Machine-learning estimates, not calculations

| formula | space group | case | functional | remark | result |
|---|---|---|---|---|---|
| ZnSe | F-43m | vacancy-assisted Br on Se sites (with V_Se) in charge state +1, zinc-blende | ML-estimated HSE06 | - | activation energy for migration 2.29 eV |
| Si-I | - | Mg_Si-O_i complex | surrogate HSE06 | - | binding energy of the -2 complex 0.11 eV |
| cubic diamond (C) | - | Be_C substitution next to substitutional Zn on the C sublattice | estimated HSE06 | - | complex binding energy with E_F at mid-gap 2.89 eV |
| monoclinic ZrO2 | P21/c | first-neighbour pair formed by Sc occupying one Zr site and substitutional Sb on the Zr site | ML-estimated HSE06 | - | binding energy (positive if they attract) (Sb_Zr(-1) + Sc_Zr(-1) → Sb_Zr–Sc_Zr(-2)) -0.07 eV |
| 4H-SiC | - | P on C's site next to a vacancy of C | estimated HSE06 | shallow levels aren't counted | energy of the +3/+1 transition below the conduction band bottom 2.05 eV |
| zinc-blende BAs | - | nearest-neighbor pair of an extra, interstitial C atom and Sn on the B site | ML-predicted HSE06 | - | fixed-charge binding energy (q = +1) 0.22 eV |
| sapphire (Al2O3) | - | nearest-neighbour pair of substitutional Hf on the Al site and the Re_Al substitutional defect | surrogate HSE06 | shallow levels aren't counted | ε(+4/+3) above the valence band maximum 0.69 eV |
| wurtzite AlN | - | one C atom in place of a host N atom in the first coordination shell of Sn on the Al sublattice | ML-HSE06 | - | binding energy (positive if they attract) (Fermi level at mid-gap) 1.4 eV |
| α-quartz SiO2 | - | silicon vacancy beside scandium replacing a silicon atom | estimated HSE06 | - | binding energy (positive if they attract) (Sc_Si(-1) + v_Si(0) → Sc_Si–v_Si(-1)) 2.14 eV |
| polar orthorhombic HfO2 | - | first-neighbour pair formed by one C atom in place of a host Hf atom and one F atom in place of a host O atom | ML-predicted HSE06 | - | defect-pair binding energy for C_Hf(-4) + F_O(-1) → C_Hf–F_O(-5) 2.18 eV |
| β-Ga2O3 | - | one Be atom in place of a host Ga atom and B occupying one Ga site side by side | ML-predicted HSE06 | shallow levels aren't counted | thermodynamic +2/+1 level above the valence band 0.41 eV |
| HfZrO4 | Pc | nearest-neighbour pair of the V_Zr defect and one N atom in place of a host O atom, an ordered alloy | surrogate HSE06 | - | association energy for N_O(+1) + v_Zr(-1) → N_O–v_Zr(0) 4.45 eV |